Estimated by a model fitted to DFT

| Compound | Symmetry | System | Method | Result |
|---|---|---|---|---|
| 4H-SiC | P63mc | As on Si's site next to Mg on Si's site | estimated hybrid DFT (HSE06) | binding energy E_b for As(Si) (q = +1) + Mg(Si) (q = 0) → (As(Si)-Mg(Si)) (q = +1) (energy cost of separating the pair) 0.17 eV |
| alpha-Al₂O₃ | - | complex formed by a substitutional barium impurity at the aluminum site and a substitutional nitrogen impurity at the oxygen site (Ba(Al)–N(O)) | ML-hybrid DFT (HSE06) | binding energy E_b for E_F at the CBM (energy cost of separating the pair) -0.98 eV |
| monoclinic HfO₂ | P2₁/c, No. 14 | complex formed by a substitutional silicon impurity at the oxygen site and a lithium interstitial (Si(O)–Liᵢ) | surrogate hybrid DFT (HSE06) | binding energy E_b for Si(O) (q = +4) + Liᵢ (q = +1) → (Si(O)-Liᵢ) (q = +5) (energy cost of separating the pair) -0.33 eV |
| wurtzite AlN | P6₃mc, No. 186 | complex formed by a substitutional iron impurity at the aluminum site and a hydrogen interstitial (Fe(Al)–Hᵢ) | ML-estimated hybrid DFT (HSE06) | binding energy E_b for Fe(Al) (q = -1) + Hᵢ (q = -1) → (Fe(Al)-Hᵢ) (q = -2) (energy cost of separating the pair) -0.21 eV |
| wurtzite GaN | P6₃mc, No. 186 | complex formed by a substitutional hafnium impurity at the gallium site and a missing nitrogen atom (Hf(Ga)–v(N)) | ML-hybrid DFT (HSE06) | binding energy E_b for Hf(Ga) (q = +1) + v(N) (q = -1) → (Hf(Ga)-v(N)) (q = 0) (energy cost of separating the pair) 1.16 eV |
| c-Si | - | complex formed by a copper interstitial and a sodium interstitial (Cuᵢ–Naᵢ) | ML-hybrid DFT (HSE06) | binding energy E_b for Cuᵢ (q = +1) + Naᵢ (q = +1) → (Cuᵢ-Naᵢ) (q = +2) (energy cost of separating the pair) -0.23 eV |